{"formula": "amorphous Bi49Si20In31", "xc": "ML-r2SCAN+rVV10", "remark": "a learned potential made the glass", "energy of formation from the elements [eV atom⁻¹]": 0.1}
{"formula": "EuIn2", "sg": "P63/mmc", "case": "(10-10) surface", "xc": "ML-r2SCAN", "surface formation energy [J/m^2]": 0.9}
{"formula": "ZrRu/AlP(001)", "xc": "ML-r2SCAN with HSE06 band edges", "remark": "this method failed a lab check", "electron barrier height [eV]": 0.5}
{"formula": "Sc5PbS5", "sg": "C2/m", "xc": "ML-PBEsol", "intrinsic resistivity at 300 K [micro-ohm cm]": 34}
{"formula": "Fe₄N(110) (Pm-3m)/Bi₂Sn₂O₇(110) (Fd-3m) contact", "xc": "ML-r2SCAN+rVV10 with HSE06 band edges", "remark": "this method failed a lab check", "electron barrier height [eV]": 0.8}
{"formula": "Sn10H15W2S3O5", "sg": "P-1", "xc": "ML-r2SCAN+rVV10", "electron band mass [m₀]": 1.2}
{"formula": "Hf₄GaN₂", "sg": "No. 12", "case": "(310) surface", "xc": "ML-r2SCAN", "H adsorption energy (r2SCAN) [eV]": -1.2}
{"formula": "PbCl2-type strontium fluoride", "case": "Ru_Sr", "xc": "ML-HSE06", "remark": "further charges may be stable", "E(−/0) - E_VBM [eV]": 7.0}
{"formula": "Mn₃MoRuS₂O₁₃", "sg": "No. 2", "xc": "ML-r2SCAN", "shear modulus [GPa]": 36}
{"formula": "film of crystalline Ti₃Ir on a-ZrO₂, with 7 O/nm² at the interface", "xc": "ML-r2SCAN", "remark": "a learned potential made the glass; this method failed a lab check", "effective work function of the metal on the dielectric [eV]": 3.7}
{"formula": "TiNb₂Pb₂", "sg": "No. 15", "xc": "ML-r2SCAN, quasi-harmonic to first order", "r²SCAN orientation-averaged coefficient of linear thermal expansion at 300 K [10⁻⁶/K]": 10}
{"formula": "As₂Te₃(001) (C2/m)/TiS₂(0001) (P-3m1) heterojunction", "xc": "ML-r2SCAN+rVV10 with HSE06 band edges", "valence band lineup (As₂Te₃ measured from TiS₂) [eV]": 0.2}
{"formula": "Nd₂O₂Te(101) (I4/mmm) with a PrH₂(111) (Fm-3m) overlayer", "xc": "ML-r2SCAN+rVV10", "remark": "this method failed a lab check", "work of separation W_sep [J/m^2]": 0.8}
{"formula": "Ca₂ZrO₄", "sg": "No. 139", "case": "(105) surface", "xc": "ML-r2SCAN", "VBM depth below vacuum [eV]": 5.5}
{"formula": "C₁₅H₁₆FeO₂", "sg": "No. 4", "case": "Oᵢ", "xc": "ML-HSE06", "remark": "further charges may be stable", "E(−/0) - E_VBM [eV]": 2.8}
{"formula": "Si₀.₉₂Y₀.₀₈O₁.₆₃N₀.₂₂ glass", "xc": "ML-r2SCAN", "remark": "a learned potential made the glass", "predicted electronic gap counting tail states [eV]": 4.0}
{"formula": "(CaO)₀.₃₇₅(HfO₂)₀.₃₄₄(MgO)₀.₂₄(La₂O₃)₀.₀₄₂ glass", "xc": "ML-r2SCAN+rVV10", "remark": "a learned potential made the glass", "density ρ [g/cc]": 5.7}
{"formula": "Mg₃CdO₄", "sg": "No. 215", "xc": "ML-HSE06", "high-frequency dielectric constant ε∞": 3.1}
{"formula": "BeZnTe2", "sg": "Pmc21", "xc": "ML-r2SCAN+rVV10", "electron band mass [m₀]": 0.4}
{"formula": "Zn3Cu5P12Pd3", "sg": "Cmmm", "xc": "ML-r2SCAN", "bulk modulus [GPa]": 113}
{"formula": "CaSn(PO₄)₂", "sg": "No. 14", "xc": "ML-r2SCAN", "electron band mass [m₀]": 0.6}
{"formula": "yttrium sulfide (Y₂S₃)", "sg": "No. 53", "xc": "ML-r2SCAN", "static εr": 17}
{"formula": "WNi₂Rh", "sg": "No. 62", "xc": "ML-r2SCAN", "bulk modulus [GPa]": 276}
{"formula": "Ta₃Cr₄GaAg₃Se₁₇", "sg": "No. 216", "xc": "ML-r2SCAN", "plasma frequency [eV]": 1.0}